Surrogate-model predictions

ML-estimated r2SCAN meta-GGA predicts that diffusion of interstitial gold in monoclinic hafnium dioxide (singly positive) has a migration barrier of 2.58 eV.
ML-HSE06 hybrid DFT gives selenium incorporated on the oxygen sublattice adjacent to beryllium incorporated on the gallium sublattice (SeO–BeGa) in monoclinic gallia (remark: shallow levels aren't counted) a transition level above valence band (+3/+1) of 1.49 eV.